# Values estimated by a neural network for real and hypothetical materials (not simulated directly)

[ML-r²SCAN] Si (100) covered by LaZn4, with interfacial Sb: γ_int = 0.5 J m-2
[ML-r²SCAN] GaN (000-1) covered by InP3: γ_int = 1.4 J m-2